Learned estimates of DFT results for materials that may not exist (not calculations).

At the ML-r2SCAN shifted to the HSE06 gap level, BYNO (Ba2YNbO6) (space group C2/m) shows a maximum theoretical PV efficiency for a 0.5-micrometer-thick absorber (direct absorption only) of 0.0 %. At the ML-r2SCAN shifted to the HSE06 gap level, Ba13Zr6Sc4O31 (space group Cmcm) shows a maximum theoretical PV efficiency for a 0.5-micrometer-thick absorber (direct absorption only) of 0.0 %. At the ML-r2SCAN+rVV10 shifted to the HSE06 gap level, Al6SbO13 (space group C2/m) shows a maximum theoretical PV efficiency for a 0.5-micrometer-thick absorber (direct absorption only) of 13.8 %. According to ML-r2SCAN shifted to the HSE06 gap, Pa(SeO4)2F (space group P-3m1) has a maximum theoretical PV efficiency for a 0.5-micrometer-thick absorber (direct absorption only) of 0.0 %.